# Surrogate-model predictions for real and hypothetical materials (not simulated directly)

Calculations on NbRh₃In₂ (100) (P4/mmm, No. 123) with ML-r2SCAN meta-GGA yield a surface energy of 1.99 J/m2.